Approximate values from a learned model for materials that may not exist (not simulated directly).

Na2Ra(NH2)4 in No. 2; ML-r2SCAN; hole Fröhlich coupling constant: 8.7
amorphous Si68Cu32 oxynitride with 31% N; ML-r²SCAN with HSE06's shift (remark: a learned potential made the glass; this method failed a lab check); refractive index at 633 nm: 1.784
RaUO4 in No. 88, H interstitial defect; ML-HSE06 (remark: further charges may be stable); (+/0) thermodynamic transition level below the conduction band edge: 1.61 eV
Sc6MoO2 in No. 189; ML-r²SCAN+rVV10; largest principal value of ωp: 1.88 eV